Neural-network predictions for possibly hypothetical materials:

(101) WVAl3 surface (space group Cmcm) by ML-r²SCAN -> workfunction 4.5 eV
Mg2GaVN4 (space group Pmn21) by ML-r²SCAN -> hole effective mass mp* 1.8 m_e
Sr4MgSiO2Se (space group P63/mmc), neutral selenium vacancy (V_Se), Se-rich by ML-r²SCAN+rVV10 -> formation enthalpy 5.3 eV
Rb8Mg2U3Te3O24 (space group Im-3m) by ML-r²SCAN -> electronic dielectric permittivity εel (r2SCAN meta-GGA) 4.0
BaY2(SeO3)4 (space group P-1) by ML-r²SCANh (remark: without LO-TO splitting) -> highest Γ-point phonon frequency 891 cm^-1
YBO3 (space group Pnma) by ML-r²SCAN+U -> E_f -3.4 eV atom⁻¹
HfMoSi2N5 (space group R3m) by ML-r²SCAN -> estimated E_gap 0.1 eV
In0.3125Ga0.6875As0.3125Sb0.6875–InAs1−xSbx (x = 0.0625) heterointerface grown on InAs(001) by ML-HSE06 + SOC (remark: this method failed a lab check) -> valence band offset (In0.3125Ga0.6875As0.3125Sb0.6875 relative to InAs0.9375Sb0.0625) 0.4 eV
amorphous Te35P11Ge12Se42 by ML-r²SCAN+rVV10 (remark: a learned potential made the glass) -> formation energy 0.0 eV atom⁻¹
Fe/AlP(001) stack by ML-r²SCAN -> specific interface energy γi 3.5 J/m^2
amorphous Ge16P6Te51Se27 by ML-r²SCAN+rVV10 (remark: a learned potential made the glass) -> E 17 GPa
melt-quenched amorphous Al/Zn-doped P2O5 (7 cation % Al and 2 cation % Zn) by ML-r²SCAN+rVV10 (remark: a learned potential made the glass) -> E 55 GPa
Bi4GeS4 (space group P-3m1) by ML-r²SCAN -> electron-phonon resistivity at 300 K 121 μΩ·cm
AgHgS (space group C2/m), neutral silver vacancy (V_Ag), Ag-rich by ML-r²SCAN -> formation enthalpy 0.9 eV
(11-22) VCo4Pt surface (space group P6/mmm) by ML-r²SCAN -> workfunction 4.6 eV
LaAl(BO3)2 (space group R-3) by ML-r²SCAN+rVV10 -> shear modulus G 63 GPa
K2EuWO4(AsO4) (space group Ibca) by ML-r²SCAN -> estimated E_gap 0.7 eV
Sr3(TeO3)2Br2 (space group C2/m) by ML-HSE06 -> estimated E_gap 4.7 eV
HfZrB2F14 (space group P63/mmc) by ML-r²SCAN0 -> E_f -3.7 eV atom⁻¹
VB/β-Ga2O3(-201) stack by ML-r²SCAN -> specific interface energy γi 0.7 J/m^2
C11H14ClNO2 (space group P21) by ML-HSE06 -> estimated E_gap 4.8 eV
Rb2SnRa2Se4 (space group C2/m) by ML-r²SCAN+rVV10 -> hole effective mass mp* 2.1 m_e
(131) Ti3Nb13 surface (space group Amm2) by ML-PBEsol -> workfunction 4.6 eV
melt-quenched amorphous niobium-germanium-carbon (15 at.% Nb, 70 at.% Ge and 15 at.% C) by ML-r²SCAN (remark: a learned potential made the glass) -> formation energy 0.2 eV atom⁻¹
HfRh4Ga3 (space group I4/mmm) by ML-r²SCAN -> plasma energy ħω_p 4.1 eV
amorphous As56Se24O20 by ML-r²SCAN+rVV10 (remark: a learned potential made the glass) -> density (d) 4.4 g/cm³
Ca6Zn4Cr5O25 (space group I4mm) by ML-r²SCAN -> hole effective mass mp* 4 m_e
(110) Gd3GaO surface (space group Pm-3m) by ML-r²SCAN+rVV10 -> surface energy 1.3 J/m^2
(130) Mg2RhZn3 surface (space group Cmmm) by ML-r²SCAN -> workfunction 3.9 eV
ScPt3 on GaN(000-1) by ML-r²SCAN -> specific interface energy γi 1.2 J/m^2
CoNbO4 (space group P2/c), Nb vacancy by ML-r²SCAN with HSE06 band edges (remark: further charges may be stable) -> acceptor ionization energy (-1/0) 1.5 eV
ZnFe2HfC2O4F12 (space group C2/c) by ML-r²SCAN+rVV10 -> E_f -2.6 eV atom⁻¹